# Approximate values from a learned model for known or invented materials

formula	symmetry	theory	remark	highest optical phonon frequency at Γ [cm^-1]
YAgSeS	R-3m	ML-r2SCAN+rVV10	without LO-TO splitting	284
Ca3LaBiS6	R-3c	ML-r2SCAN+rVV10	without LO-TO splitting	315
tetragonal AlNa<sub>2</sub>Nb<sub>2</sub>O<sub>10</sub>V	I4/m	ML-r2SCAN meta-GGA	without LO-TO splitting	972
AlMoSbO6	P42nm	ML-r2SCAN meta-GGA	without LO-TO splitting	807
tetragonal Ba<sub>2</sub>O<sub>6</sub>SiW	I4/m	ML-r2SCAN meta-GGA	without LO-TO splitting	810
rhombohedral Ge<sub>3</sub>O<sub>12</sub>Pb<sub>4</sub>Ti	R3m	ML-HSE06 hybrid DFT	without LO-TO splitting	816
monoclinic O<sub>12</sub>Sn<sub>4</sub>Sr<sub>3</sub>Zn	Pm	ML-r2SCAN meta-GGA	without LO-TO splitting	740
monoclinic Ba<sub>2</sub>CdO<sub>6</sub>W	P2<sub>1</sub>/c	ML-r2SCAN meta-GGA	without LO-TO splitting	822